Output of a DFT surrogate for known or invented materials (not simulated directly).

Calculations on BeGe2P2 (P21/c, monoclinic) with ML-r2SCAN+rVV10 yield a bulk modulus B0 of 82 GPa.

With ML-r²SCAN, we obtain for Rh4RuLa2B4 (Fmmm, orthorhombic) a bulk modulus B0 of 191 GPa.

Calculations on Ti2Al2N3 (P3m1, trigonal) with ML-r²SCAN yield a bulk modulus B0 of 202 GPa.

Calculations on Ba4Al7PIr14Pd8 (P1, triclinic) with ML-r2SCAN+rVV10 yield a bulk modulus B0 of 138 GPa.

Calculations on Ni4Hf3Ge2 (C2/m, monoclinic) with ML-r²SCAN yield a bulk modulus B0 of 173 GPa.

Calculations on WTa3Se8 (Cm, monoclinic) with ML-r2SCAN+rVV10 yield a bulk modulus B0 of 47.4 GPa.

Calculations on SnAl3Ni4La2 (P-4m2, tetragonal) with ML-r²SCAN yield a bulk modulus B0 of 99 GPa.

Calculations on Zn3Ag6As4S12 (R3, rhombohedral) with ML-r²SCAN yield a bulk modulus B0 of 47.9 GPa.

Calculations on Ni7Fe8Cr8GeS32 (Imma, orthorhombic) with ML-r²SCAN yield a bulk modulus B0 of 89 GPa.

Calculations on CdAsO2Cl (P21/m, monoclinic) with ML-r2SCAN+rVV10 yield a bulk modulus B0 of 50.7 GPa.

Calculations on Ba3AlSe4Cl (Pnma) with ML-r²SCAN yield a bulk modulus B0 of 35.8 GPa.

With ML-r²SCAN, we obtain for Zn3Tc11W9P37 (P4, tetragonal) a bulk modulus B0 of 186 GPa.

With ML-r²SCAN, we obtain for ZnRu4Sc5 (P3m1, trigonal) a bulk modulus B0 of 128 GPa.

With ML-r²SCAN, we obtain for Ti4Al12Zn3GaIr2 (P4/mmm) a bulk modulus B0 of 127 GPa.

With ML-r²SCAN, we obtain for Ga3Zn10Nb12Sr2 (Pnma, orthorhombic) a bulk modulus B0 of 104 GPa.

With ML-r²SCAN, we obtain for Al2Zr5GeN (Cc, monoclinic) a bulk modulus B0 of 134 GPa.